Estimates for ideal, clean interfaces

According to ML-estimated r2SCAN+rVV10, the rhombohedral BaTiO3(11-20)/trigonal BaZnO2(01-12) interface has an ideal work of separation (W_sep) of 1.89 J m-2. At the ML-estimated r2SCAN+rVV10 level, the cubic AlP(110)/rhombohedral GeSb2Te4(0001) interface shows an ideal work of separation (W_sep) of 0.29 J m-2. At the ML-estimated r2SCAN+rVV10 level, the TiSi2(111) [Fddd]/tetragonal In(110) interface shows an ideal work of separation (W_sep) of 1.27 J m-2. At the ML-estimated r2SCAN+rVV10 level, a W(110) coating on Si2N2O(010) (sinoite structure) (remark: this method failed its lab check) shows a separation work of 2.66 J m-2. At the ML-estimated r2SCAN+rVV10 level, the hexagonal Sc5Si3(0001)/rhombohedral SnSb2Te4(0001) interface (remark: this method failed a lab check: work of separation) shows an ideal work of separation (W_sep) of 1.99 J m-2. According to ML-estimated r2SCAN+rVV10, the rhombohedral LaCuO3(01-12)/hexagonal Zr5Ge3(10-10) interface has an ideal work of separation (W_sep) of 7.18 J m-2. According to ML-estimated r2SCAN+rVV10, Fm-3m Pb(100) on P63/mmc Na3Sb(10-10) (remark: this method failed a lab check: work of separation) has an ideal work of separation (W_sep) of 0.44 J m-2. At the ML-estimated r2SCAN+rVV10 level, the trigonal Co2AlSi2(0001)/cubic Li3Sb(100) interface (remark: this method failed a lab check: work of separation) shows an ideal work of separation (W_sep) of 1.44 J m-2. According to ML-estimated r2SCAN+rVV10, the tetragonal Zr3Te(100)/rhombohedral NaErS2(10-14) interface (remark: this method failed a lab check: work of separation) has an ideal work of separation (W_sep) of 1.16 J m-2. At the ML-estimated r2SCAN+rVV10 level, the W(100) [Im-3m]/hexagonal Re(10-10) interface shows an ideal work of separation (W_sep) of 5.79 J m-2. According to ML-estimated r2SCAN+rVV10, the tetragonal NbIr(101)/cubic CdTe(100) interface (remark: this method failed a lab check: work of separation) has an ideal work of separation (W_sep) of 1.58 J m-2. At the ML-estimated r2SCAN+rVV10 level, the cubic RbF(100)/tetragonal BaHCl(001) interface shows an ideal work of separation (W_sep) of 0.22 J m-2. At the ML-estimated r2SCAN+rVV10 level, a Zn(0001) coating on CdF2(110) (fluorite structure) (remark: this method failed a lab check: a work of adhesion's change between two substrates) shows a separation work of 0.88 J m-2. According to ML-estimated r2SCAN+rVV10, the orthorhombic Cu2MgSiSe4(010)/monoclinic ZrMo2O8(20-1) interface has an ideal work of separation (W_sep) of 0.61 J m-2. At the ML-estimated r2SCAN+rVV10 level, the cubic CaF2(111)/cubic LiBr(110) interface shows an ideal work of separation (W_sep) of 0.34 J m-2. At the ML-estimated r2SCAN+rVV10 level, Pnma Pt2Ge3(100) on I41/amd Sn(110) shows an ideal work of separation (W_sep) of 2.1 J m-2. At the ML-estimated r2SCAN+rVV10 level, the hexagonal Hf(10-11)/hexagonal SrAg5(10-10) interface shows an ideal work of separation (W_sep) of 2.67 J m-2. According to ML-estimated r2SCAN+rVV10, a Pt3Sn(111) coating on IrO2(100) (rutile structure) (remark: this method has passed no lab check, and failed one on pairs that react) has a separation work of 2.35 J m-2. According to ML-estimated r2SCAN+rVV10, the orthorhombic RuB2(100)/orthorhombic Co2Si(001) interface has an ideal work of separation (W_sep) of 4.05 J m-2. According to ML-estimated r2SCAN+rVV10, Pm-3m VRh3(100) on I-42m Cu2ZnGeSe4(001) (remark: this method failed a lab check: work of separation) has an ideal work of separation (W_sep) of 2.46 J m-2. According to ML-estimated r2SCAN+rVV10, P63/mmc BN(0001) on Cmcm Ca3VN3(010) has an ideal work of separation (W_sep) of 0.38 J m-2. At the ML-estimated r2SCAN+rVV10 level, the monoclinic HfTe3(001)/tetragonal MoO2(100) interface shows an ideal work of separation (W_sep) of 0.35 J m-2. At the ML-estimated r2SCAN+rVV10 level, the tetragonal Hf2Ge(101)/tetragonal BPO4(100) interface (remark: this method failed a lab check: work of separation) shows an ideal work of separation (W_sep) of 0.75 J m-2. At the ML-estimated r2SCAN+rVV10 level, the hexagonal YGa2(0001)/cubic GeTe(111) interface (remark: this method failed a lab check: work of separation) shows an ideal work of separation (W_sep) of 2.01 J m-2. According to ML-estimated r2SCAN+rVV10, Cmcm Hf3AlN(010) on P4/mbm Ta3B2(110) has an ideal work of separation (W_sep) of 5.76 J m-2. According to ML-estimated r2SCAN+rVV10, a CuPd(110) coating on TiC(110) (rock salt structure) (remark: this method has passed no lab check, and failed one on pairs that react) has a separation work of 3.8 J m-2. According to ML-estimated r2SCAN+rVV10, the monoclinic Li3TaO4(001)/cubic CrN(100) interface has an ideal work of separation (W_sep) of 2.91 J m-2. At the ML-estimated r2SCAN+rVV10 level, Fm-3m Pb(100) on P42/mnm IrO2(110) shows an ideal work of separation (W_sep) of 1.8 J m-2. According to ML-estimated r2SCAN+rVV10, the tetragonal MnIr(101)/orthorhombic PtF4(010) interface (remark: this method failed a lab check: work of separation) has an ideal work of separation (W_sep) of 3.79 J m-2. At the ML-estimated r2SCAN+rVV10 level, the cubic LaTe(100)/orthorhombic PtGe2(110) interface shows an ideal work of separation (W_sep) of 1.47 J m-2. According to ML-estimated r2SCAN+rVV10, the cubic Rb2Se(111)/cubic GaAs(110) interface has an ideal work of separation (W_sep) of 0.23 J m-2. According to ML-estimated r2SCAN+rVV10, the cubic Pd3Sn(100)/orthorhombic LaYO3(100) interface (remark: this method failed a lab check: work of separation) has an ideal work of separation (W_sep) of 1.52 J m-2.